Machine-learning estimates, not calculations

Compound  Case  Functional  Remark  (0/1−) defect level above the top of the valence band [eV]
corundum (alumina)  Se_O-Co_i  ML-DFT-HSE06  shallow levels aren't counted  7